| Formula | Space group | Theory | High-frequency dielectric constant ε∞ (r2SCAN) |
|---|---|---|---|
| triclinic BaSi7As10 | #1 | ML-r²SCAN | 11.8 |